Provenance: each value below was estimated by a machine-learned model emulating the named method, and none was calculated or measured. Some random noise has been added.

For a system consisting of the vanadium interstitial paired with Au on the Ga sublattice at nearest-neighbour distance in β-Ga2O3, the estimated HSE06 pairing energy (isolated neutral defects minus neutral pair, positive if bound) is 5.1 eV.
Our estimated r2SCAN estimate of the best-site segregation energy for amorphous TiO2 on Si(001) with an extra Li atom between lattice sites at the interface (remark: an idealized interface; a learned potential made the glass) is about -1.54 eV.
The value we adopt for the estimated r2SCAN+rVV10 relaxed work of separation of Au(111) on TiO2-ended cubic perovskite-type SrTiO3(001) with Al at a coverage of 0.50 ML where the two meet (remark: this method failed a lab check: a work of adhesion's change between two substrates) is about 1.9 J/m2.
System: the first-neighbour pair formed by Cr at a site normally held by Hf and the H_O substitutional defect in polar orthorhombic HfO2; functional: estimated HSE06; pair binding energy (energy of the isolated neutral defects minus that of the neutral pair): 0.6 eV.
Checked the estimated r2SCAN interfacial work of separation (both surfaces relaxed, impurity retained by the one that binds it more strongly) for the interface between V(110) and NaF(001) (rock salt structure) containing 9.6 atoms of S per square nanometre (remark: not checked against measurements) and got 0.05 J/m².
For the Zn-on-Si substitution at the interface that Si(111) forms with IrGa (remark: an idealized interface), estimated r2SCAN gives the bulk-to-interface transfer energy (dopant energy at the best interface site minus that in the semiconductor) as -1.8 eV.
The estimated HSE06 pair binding energy (energy of the isolated neutral defects minus that of the neutral pair) for Sn occupying one Sc site as a nearest neighbour of a single Bi atom replacing Sc in bixbyite Sc2O3 is about 0.78 eV.
Estimated HSE06 predicts the pairing energy (isolated neutral defects minus neutral pair, positive if bound) for a defect pair in ZnSe (F-43m) with one C atom in place of a host Zn atom next to the Au interstitial to be about 2.23 eV.
Property: neutral binding energy (referenced to the two isolated neutral defects, positive if pairing is favoured); system: B occupying one Ge site and interstitial Li side by side in Ge; estimated HSE06 value: 1.0 eV.
Using estimated r2SCAN, we find that the bulk-to-interface segregation energy for the N interstitial sitting between the ScGa3 (relaxed from COD 1523115) film and the Si(110) surface (remark: an idealized interface) is -2.2 eV.
For a system consisting of a complex of the Br-on-O substitution and interstitial Li at nearest-neighbour separation in θ-Al2O3 (remark: all defects neutral), the estimated HSE06 pair binding energy is about -0.92 eV.
For one Cd atom in place of a host Ge atom and C on the Si sublattice side by side in SiGe, ordered as zinc blende (the real alloy is random), the estimated HSE06 neutral-state binding energy is 0.9 eV.
Going by estimated HSE06, the pair stabilization energy (energy saved by combining two neutral defects into a neutral complex) for a single Sn atom replacing Si next to a single As atom replacing Si in silicon should be about 0.5 eV.
If you need the pair dissociation energy (energy needed to split the neutral pair into isolated neutral defects) for the Cl_O substitutional defect in the first coordination shell of the P_O substitutional defect in MgO, estimated HSE06 gives 4.9 eV.
For the In3GeV complex in silicon, the total association energy (energy released when the vacancy and all dopants come together, all species neutral) expected from estimated HSE06 is about 5.0 eV.
